| compound | space group | system | method | remark | result |
|---|---|---|---|---|---|
| SrSb2Ga4O12 | C2/c | - | ML-r²SCAN | - | hole mass 4.1 m_e |
| SnO2 | Pbcn | point defect Mn_Sn, optimal growth conditions for forming the defect | ML-r²SCAN with HSE06 band edges | further charges may be stable | formation energy with Fermi level in mid gap 0.61 eV |
| Sc4CoGa12 | Im-3m | - | ML-r²SCAN | - | plasma frequency 3.64 eV |
| (001) Sc3S4Br surface | C2/m | - | ML-r²SCAN | - | ionization energy 6.86 eV |
| amorphous 56.1SnO2–27.4Al2O3–16.6GeO2 (mol%) | - | - | ML-r²SCAN | a learned potential made the glass | static dielectric constant 11.6 |
| In2Ca2S5 | Ima2 | point defect V_Ca, optimal growth conditions for forming the defect | ML-r²SCAN with HSE06 band edges | further charges may be stable | formation energy with Fermi level in mid gap 1.09 eV |
| Ce2BeRb2S6 | C2/m | - | ML-r²SCAN+rVV10 | - | predicted band gap 1.34 eV |
| MoAlO4 | Cmmm | - | ML-r²SCAN+U and HSE06 | - | static dielectric constant 36.9 |
| RuCuP | P-62m | - | ML-r²SCAN | - | predicted band gap 0.00 eV |
| NiAl (110) coating on MoO2 (010) | - | - | ML-r²SCAN+rVV10 | this method failed a lab check | work of separation 1.53 J/m² |
| (11-20) Sc6Ta2SiMo2C3 surface | P6_3/m | - | ML-BEEF-vdW, on RPBE's structures | - | adsorption energy of CO by BEEF-vdW -2.67 eV |
| In2Sr2O2Te3 | C2/m | - | ML-r²SCAN+rVV10 | - | mean lattice thermal conductivity with one isotope of each element at 300 K by the Boltzmann equation in r2SCAN 1.79 W/(m K) |
| Cr2LaSrO6 | Pmn2_1 | neutral point defect V_La, La-rich | ML-r²SCAN | - | formation energy 10.08 eV |
| SnTh4Ca2As6O27 | P-1 | point defect O_i | ML-HSE06 | further charges may be stable | transition level above valence band (+1/0) 1.60 eV |
| Rh2ZnAl | P4/mmm | (112) surface | ML-LDA | - | surface energy 2.47 J/m2 |
| monolayer MoSSe (S side down) on a NbN (100) electrode | - | - | ML-r²SCAN+rVV10 with HSE06 band edges | this method failed a lab check | electron barrier 0.31 eV |
| SrCr3O13P3 | P2_1/m | - | ML-r²SCAN+U | - | mean electron effective mass 4.1 m_e |
| Mg in hcp Co at 600 K | - | - | ML-r²SCAN | - | free energy of segregation to grain boundaries -0.46 eV |
| amorphous Nd0.7Ti0.3O1.65 on SiGe | - | - | ML-r²SCAN with hybrid band edges | a learned potential made the glass; this method failed a lab check; 4f levels left out | electron barrier 1.94 eV |
| HfNBr | P4/nmm | - | ML-revTPSS | - | predicted band gap 2.32 eV |
| Mg2CuGe2 | C2/m | - | ML-r²SCAN | - | formation energy -0.13 eV/atom |
| HfS2 | P6_3/mmc | point defect Sc_Hf | ML-r²SCAN+rVV10 with HSE06 band edges | further charges may be stable | transition level above valence band (0/-1) 0.10 eV |
| Au31Mn9 | P4/m | - | ML-r²SCAN | - | formation energy -0.18 eV/atom |
| junction between BaSnO3 and YGaxIn1−xO3 (x = 0.5), coherently strained to (001)-oriented KTaO3 | - | - | an ML model of a dielectric-dependent hybrid + spin-orbit coupling | this method failed a lab check | electron barrier from the first layer into the second 2.22 eV |